Values estimated by a neural network for possibly hypothetical materials:

crystal, space group, system, method, remark, result
Pnma ZrGe(001) on P-4m2 InGaSb2(112) [zincblende (110)], -, -, ML-r²SCAN+rVV10 with HSE06 band edges, this method failed a lab check, electron barrier -0.01 eV
Ru(0001) on BeO(10−10) (wurtzite structure), -, -, ML-r²SCAN+rVV10 with HSE06 band edges, -, electron barrier 5.49 eV
amorphous Si66N20C14 at 2.552 g/cm³, -, -, ML-r²SCAN+rVV10, a learned potential made the glass, formation energy -0.14 eV/atom
AgS7SiY3, P6_3, vacancy on the Si sublattice, ML-r²SCAN with HSE06 band edges, further charges may be stable, transition level above valence band (+1/0) 1.15 eV
Al host with Sc solute at T = 500 K, -, -, ML-r2SCAN, -, free energy of segregation to grain boundaries -0.38 eV
LaAl0.75Sc0.25O3–CaZr0.5Ge0.5O3 heterointerface (substrate: LaAl0.25Sc0.75O3(001)), -, -, an ML model of a dielectric-dependent hybrid + SOC, this method failed a lab check, hole barrier from the first layer into the second 0.47 eV
"amorphous Si-Mg-O-N (cation ratio Si:Mg = 95:5, N/(N+O) = 0.09)", -, -, an ML model of a learned potential, -, density 2.31 g/cm³
Co2GeO4, I-42d, (1 1 0) surface, ML-r2SCAN, -, ionization energy 5.97 eV
magnesium gallium molybdenum oxide MgGaMoO4, Imma, -, ML-r²SCAN+U, without LO-TO splitting, highest zone-center phonon frequency 678 cm-1
CN2Pr, Pnnm, -, ML-r²SCANh, -, static dielectric constant 13.6
Mn3Ga(100) on RbO(011), -, -, ML-r²SCAN+rVV10, this method failed a lab check, work of separation 0.40 J/m²
YC2 in contact with InGaP2(110), -, -, ML-r²SCAN with HSE06 band edges, this method failed a lab check, electron barrier 0.69 eV